MoTe2(001) [P21/m]/BaCO3(101) [Pnma]
functional: ML-r²SCAN+rVV10 with HSE06 band edges
remark: this method failed a lab check
n-SBH: 4.43 eV

trigonal VZn2Tl3F9 in P-3m1
functional: ML-DFT-HSE06
estimated band gap: 2.49 eV

orthorhombic Al4InAs5 in Pnnm
functional: ML-r²SCAN, quasi-harmonic to first order
mean linear thermal expansion coefficient at 300 K from r2SCAN: 5.2 ×10⁻⁶ K⁻¹

(TeO2)0.889(La2O3)0.111 glass
functional: ML-DFT-r2SCAN
remark: a learned potential made the glass
ε(0): 19.8